# Predictions of a model fitted to DFT for possibly hypothetical materials (not calculations)

1. Nb2CuGa3 (P-62m): ML-r2SCAN ħω_p 2.16 eV
2. SrDy2Ga2Co3Si (Pnma): ML-r2SCAN ħω_p 1.79 eV
3. BaAuZn2Sn (Imm2): ML-r2SCAN ħω_p 4.60 eV
4. Ni3Ba2Ru(PTe4)6 (R3): ML-r²SCAN+U ħω_p 1.06 eV
5. Ga3Si2P2 (Cm): ML-PBEsol, from the Fermi surface average plasma frequency 3.09 eV
6. PrLuGa2Ir8 (Fmm2): ML-r2SCAN ħω_p 2.72 eV
7. La3TlI3 (P2_1/m): ML-r²SCAN+rVV10 ħω_p 1.60 eV
8. LaVO2 (P4/mmm): ML-r2SCAN ħω_p 1.97 eV